According to ML-DFT (r2SCAN), Nb3Ge on 3C-SiC(110) has an interface energy of 1.87 J/m².
At the ML-DFT (r2SCAN) level, Zr3Cu4Si2 on AlGaAs2(110) shows an interface energy of 0.59 J/m².